Surrogate-model predictions

ML-estimated r2SCAN predicts that Sr on Al moving with a neighbouring V_Al, q = -4 in zinc-blende AlAs has a migration barrier of 2.36 eV.

ML-predicted HSE06 predicts that Nb on Ca's site next to Y on Ca's site in fluorite CaF2 (remark: shallow levels aren't counted) has a transition level above valence band (+2/+1) of 6.84 eV.

ML-HSE06 gives a gallium atom occupying a germanium site next to substitutional selenium on the germanium sublattice in diamond-cubic Ge (Fd-3m) a binding energy for all-neutral constituents of 1.69 eV.

ML-HSE06 gives the Be_i-Cl_i complex in C (Fd-3m) a neutral binding energy of 2.15 eV.

estimated HSE06 gives a nearest-neighbor pair of interstitial sodium and a Fe_Al substitution in wurtzite AlN a binding energy for E_F pinned at the valence band's top of -0.25 eV.

estimated HSE06 predicts that C on Al's site next to I on O's site in α-Al2O3 has an energy lowering upon pairing, C_Al(-1) + I_O(+1) → C_Al–I_O(0) of 2.44 eV.

surrogate r2SCAN predicts that the Y_Cu-V_Cu pair in Cu (Fm-3m) (fcc) has an activation energy for migration of 1.11 eV.

ML-predicted HSE06 gives Mo occupying one Hf site and Sr substituting for Hf on neighbouring sites in monoclinic HfO2 (P21/c) an equilibrium binding energy at mid-gap of 0.94 eV.

ML-r2SCAN predicts that interstitially diffusing F in Ta (bcc) has a rate-limiting migration barrier of 0.87 eV.

ML-predicted HSE06 predicts that substitutional Ca on the Si sublattice next to substitutional Ga on the Si sublattice in α-quartz SiO2 has an association energy for Ca_Si(0) + Ga_Si(-1) → Ca_Si–Ga_Si(-1) of 1.05 eV.

ML-estimated HSE06 predicts that Pt on C's site next to Y on C's site in 4H-SiC (remark: shallow levels aren't counted) has a charge transition level (-1/-2) below the conduction band minimum of 0.42 eV.

ML-predicted HSE06 predicts that a complex of C substituting for O and Li replacing a Be atom in wurtzite BeO (P63mc) has a binding energy, neutral complex from neutral partners of 3.25 eV.

ML-predicted HSE06 predicts that O in place of one P atom paired with substitutional Ti on the Ga sublattice in cubic GaP has a complex binding energy, O_P(0) + Ti_Ga(0) → O_P–Ti_Ga(0) of 0.96 eV.

ML-predicted HSE06 gives the As_Si-Zn_Si pair in zinc-blende SiGe (F-43m) (an ordered alloy) a charge-neutral pair binding energy of 1.38 eV.

surrogate HSE06 gives Li on Ga's site next to interstitial Cr in wurtzite GaN (remark: shallow levels aren't counted) a (+2/+1) level measured from the valence band maximum of 0.68 eV.

ML-HSE06 gives one Ga atom in place of a host Mo atom next to a single O atom replacing S in 2H-MoS2 (remark: shallow levels aren't counted) a -2/-3 level below the conduction band minimum of 0.33 eV.

surrogate HSE06 gives a complex of the Li interstitial and a single P atom replacing In at nearest-neighbour separation in zinc-blende InP (F-43m) an association energy for P_In(0) + Li_i(+1) → P_In–Li_i(+1) of 0.46 eV.

surrogate HSE06 gives the Ga_Zn-Nb_Zn complex in wurtzite ZnO a binding energy of the +2 complex of -0.46 eV.

ML-estimated r2SCAN predicts that Sr on Ti moving with a neighbouring V_Ti in TiSi2 (C54) has a migration barrier of 3.67 eV.

surrogate HSE06 gives In at a site normally held by Ti and the Sn_Ti substitutional defect on neighbouring sites in anatase TiO2 a fixed-charge binding energy (q = 0) of 0 eV.

ML-HSE06 gives the Ca_Ge substitutional defect immediately neighbouring one Sn atom in place of a host Ge atom in α-quartz GeO2 (P3121) a binding energy (positive if they attract) (Ca_Ge(+2) + Sn_Ge(0) → Ca_Ge–Sn_Ge(+2)) of 0.47 eV.

ML-r2SCAN gives the Lu_Co–V_Co complex in hcp Co an activation energy for migration of 1.29 eV.

ML-estimated HSE06 gives K in place of one Sn atom paired with a Cr atom at an interstitial site in α-SnO (P4/nmm) a binding energy (attraction positive) for K_Sn(-1) + Cr_i(+3) → K_Sn–Cr_i(+2) of 0.92 eV.

surrogate HSE06 predicts that K at a Ga site beside F on the O site in β-Ga2O3 has a binding energy (positive if they attract) (F_O(+1) + K_Ga(-2) → F_O–K_Ga(-1)) of 1.69 eV.

ML-predicted HSE06 predicts that Zr substituting for In adjacent to the Sr_Ga substitutional defect in crystalline InGaZnO4, with Ga and Zn ordered in rows has a reaction energy gain for Sr_Ga(+1) + Zr_In(+1) → Sr_Ga–Zr_In(+2) of 0 eV.

ML-estimated HSE06 predicts that a single N interstitial and Sn occupying one Si site on neighbouring sites in zircon, ZrSiO4 (remark: shallow levels aren't counted) has a +3/+2 level, VBM-referenced of 0.89 eV.

ML-predicted HSE06 predicts that the C_N substitutional defect and the Y_Si substitutional defect side by side in orthorhombic Si2N2O has a charge-conserving binding energy for C_N(-1) + Y_Si(-1) → C_N–Y_Si(-2) of -1.28 eV.

ML-HSE06 predicts that a complex of the Cl_As substitutional defect and interstitial K at nearest-neighbour separation in zinc-blende GaAs (remark: shallow levels aren't counted) has a thermodynamic charge transition level (+3/+1) from the valence band of 0.56 eV.

ML-estimated r2SCAN predicts that W_int carrying total charge +2 in GaSb (zinc-blende) has a migration enthalpy of 1 eV.

estimated HSE06 gives La on B's site next to Sr on B's site in zinc-blende BAs a binding energy evaluated at mid-gap of 0.15 eV.

estimated HSE06 gives a complex of arsenic substituting for oxygen and zinc substituting for tin in rutile SnO2 (P42/mnm) a pair binding energy (As_O(0) + Zn_Sn(-2) → As_O–Zn_Sn(-2)) of 0.91 eV.

ML-HSE06 predicts that substitutional N on the O site adjacent to a single Mn interstitial in cubic Sc2O3 (Ia-3) (remark: shallow levels aren't counted) has a 0/-1 level relative to the VBM of 4.52 eV.